Surrogate-model predictions

{"formula": "TiSi2(001) (Cmcm) with a hexagonal NiAs(10-11) overlayer", "xc": "ML-predicted r2SCAN+rVV10", "interfacial work of separation [J m-2]": 2.75}
{"formula": "α-BiNbO4(110) with a hexagonal Zr(10-10) overlayer", "xc": "ML-predicted r2SCAN+rVV10", "remark": "this method failed a lab check: work of separation", "interfacial work of separation [J m-2]": 4.29}
{"formula": "orthorhombic PtGe2(010) with a hexagonal Ti(10-11) overlayer", "xc": "ML-predicted r2SCAN+rVV10", "interfacial work of separation [J m-2]": 3.51}
{"formula": "hexagonal MoTe2(0001) with a hexagonal TiB2(10-12) overlayer", "xc": "ML-predicted r2SCAN+rVV10", "remark": "this method failed a lab check: work of separation", "interfacial work of separation [J m-2]": 1.12}